O in Ni at 550 K by ML-r2SCAN → grain boundary segregation free energy -1.3 eV
Hf-Si-Nb-O glass (cation ratio Hf:Si:Nb = 59:21:20) by ML-r2SCAN (remark: a learned potential made the glass) → static dielectric constant ε_0 15
amorphous Hf75Zr17Y8 oxide by ML-r²SCAN with HSE06's shift (remark: a learned potential made the glass; this method failed a lab check) → estimated Tauc gap 5.4 eV
amorphous Si78Y16La6 oxynitride with 61% N by ML-r²SCAN with HSE06's shift (remark: a learned potential made the glass; this method failed a lab check) → estimated Tauc gap 4.6 eV
La2Fe3Pd15 in P4/mmm by ML-r2SCAN → incompressibility 149 GPa
Zr3Ru2PdZn2Al in Amm2 by ML-r2SCAN → plasma frequency 3.2 eV
Si-Ta-Sr-O glass (cation ratio Si:Ta:Sr = 40:38:22) by ML-r2SCAN (remark: a learned potential made the glass) → static dielectric constant ε_0 10
BeSiAsN in I212121, C on As's site by ML-HSE06 (remark: further charges may be stable) → (0/-) CTL above the VBM 0.1 eV